## Nd₅TeSe₄ (C2/m)
ML-r2SCAN+rVV10 results
remark: 4f levels left out
predicted bandgap energy: 0.00 eV